# Properties predicted by machine learning for real and hypothetical materials

Calculations on the Ga₀.₈₇₅Al₀.₁₂₅As/GaAs heterojunction (substrate: GaP(001)) with ML-HSE06 with spin–orbit coupling (remark: this method failed a lab check) yield a band offset CBM(GaAs) − CBM(Al₀.₁₂₅Ga₀.₈₇₅As) of -0.02 eV.